Estimated by a model fitted to DFT

orthorhombic RuB<sub>2</sub>(110) with a cubic ThRh<sub>3</sub>(100) overlayer
functional: surrogate r²SCAN+rVV10
work of separation: 4.69 J/m²

tetragonal K<sub>2</sub>PdCl<sub>4</sub>(001) with a cubic Y<sub>2</sub>Ti<sub>2</sub>O<sub>7</sub>(100) overlayer
functional: surrogate r²SCAN+rVV10
work of separation: 0.74 J/m²

Co(0001)/α-cristobalite-type SiO<sub>2</sub>(111)
functional: surrogate r²SCAN+rVV10
remark: this method failed a lab check: a work of adhesion's change between two substrates
work of separation: 0.92 J/m²

CuZn(110)/MoB(110)
functional: surrogate r²SCAN+rVV10
remark: this method has passed no lab check, and failed one on pairs that react
work of separation: 3.06 J/m²

orthorhombic Ag<sub>2</sub>SeO<sub>4</sub>(001) with an orthorhombic BiTi<sub>8</sub>O<sub>7</sub>(010) overlayer
functional: surrogate r²SCAN+rVV10
remark: this method failed a lab check: work of separation
work of separation: 2.2 J/m²

orthorhombic TiSi(001) with a TiSi<sub>2</sub>(010) [Fddd] overlayer
functional: surrogate r²SCAN+rVV10
work of separation: 2.58 J/m²

orthorhombic FeAl<sub>3</sub>Si<sub>2</sub>(100) with a tetragonal IrO<sub>2</sub>(110) overlayer
functional: surrogate r²SCAN+rVV10
work of separation: 3.31 J/m²

rhombohedral RbHoSe<sub>2</sub>(10-14) with a tetragonal MoSi<sub>2</sub>(101) overlayer
functional: surrogate r²SCAN+rVV10
remark: this method failed a lab check: work of separation
work of separation: 0.91 J/m²

cubic TbN(100) with a cubic HfN(100) overlayer
functional: surrogate r²SCAN+rVV10
remark: this method failed a lab check: work of separation
work of separation: 2 J/m²

rhombohedral Sb(0001) with a cubic YbIn(100) overlayer
functional: surrogate r²SCAN+rVV10
work of separation: 1.38 J/m²

cubic Co<sub>2</sub>MnGa(100) with a hexagonal PtSb(10-10) overlayer
functional: surrogate r²SCAN+rVV10
work of separation: 2.6 J/m²

orthorhombic AgCuS(100) with an orthorhombic RuAs<sub>2</sub>(001) overlayer
functional: surrogate r²SCAN+rVV10
work of separation: 1.27 J/m²

Pm-3m TbZn(100) on Pm-3m Ba3SnO(110)
functional: surrogate r²SCAN+rVV10
work of separation: 1.2 J/m²

Fm-3m YSb(100) on I213 Hg3S2Cl2(100)
functional: surrogate r²SCAN+rVV10
remark: this method failed a lab check: work of separation
work of separation: 1.44 J/m²

trigonal Ac<sub>2</sub>O<sub>3</sub>(0001) with a cubic HoRh(100) overlayer
functional: surrogate r²SCAN+rVV10
remark: this method failed a lab check: work of separation
work of separation: 1.69 J/m²

Cmcm Fe3Al2Si4(001) on P63/mmc Er(0001)
functional: surrogate r²SCAN+rVV10
work of separation: 3.82 J/m²

C2/m Ni3Sn4(100) on Pm-3m RuAl(110)
functional: surrogate r²SCAN+rVV10
work of separation: 3.26 J/m²

hexagonal ZnO(11-20) with a rhombohedral CdCN<sub>2</sub>(01-12) overlayer
functional: surrogate r²SCAN+rVV10
work of separation: 0.75 J/m²

rhombohedral Al<sub>2</sub>O<sub>3</sub>(0001) with a cubic MgPd(110) overlayer
functional: surrogate r²SCAN+rVV10
remark: this method failed a lab check: work of separation
work of separation: 1.67 J/m²

P4/mmm MnIr(112) on Pnnm PtGe2(101)
functional: surrogate r²SCAN+rVV10
work of separation: 3.18 J/m²

orthorhombic SrHfO<sub>3</sub>(101) with a tetragonal AlInAs<sub>2</sub>(001) [zincblende (100)] overlayer
functional: surrogate r²SCAN+rVV10
work of separation: 1.16 J/m²

I4/mmm MoSi2(001) on P42/m PdS(001)
functional: surrogate r²SCAN+rVV10
remark: this method failed a lab check: work of separation
work of separation: 2.21 J/m²

Pmmn Ag3Sn(001) on P-6m2 LiPd(10-11)
functional: surrogate r²SCAN+rVV10
work of separation: 2.11 J/m²

Fd-3m LiZn(110) on I-42d CdGeAs2(101)
functional: surrogate r²SCAN+rVV10
remark: this method failed a lab check: work of separation
work of separation: 1.29 J/m²

R-3m GeSb2Te4(0001) on P21/c Ba2Bi2O5(10-1)
functional: surrogate r²SCAN+rVV10
work of separation: 0.3 J/m²

hexagonal TaSi<sub>2</sub>(0001) with a hexagonal ZrB<sub>2</sub>(0001) overlayer
functional: surrogate r²SCAN+rVV10
work of separation: 4.93 J/m²

Pn-3m SiC2N4(110) on P63/mmc GaS(0001)
functional: surrogate r²SCAN+rVV10
work of separation: 0.05 J/m²

monoclinic MgV<sub>2</sub>O<sub>6</sub>(001) with a cubic OsSi(110) overlayer
functional: surrogate r²SCAN+rVV10
work of separation: 1.37 J/m²

cubic SrMg(100) with a hexagonal Pm(0001) overlayer
functional: surrogate r²SCAN+rVV10
work of separation: 1.53 J/m²

hexagonal TaB<sub>2</sub>(10-11) with a hexagonal Ti<sub>2</sub>InN(0001) overlayer
functional: surrogate r²SCAN+rVV10
work of separation: 4.78 J/m²

Pm-3m TiIr3(100) on Fd-3m LaRh2(100)
functional: surrogate r²SCAN+rVV10
work of separation: 4.51 J/m²

tetragonal Pt<sub>2</sub>Si(100) with a cubic LaPt<sub>2</sub>(100) overlayer
functional: surrogate r²SCAN+rVV10
work of separation: 2.87 J/m²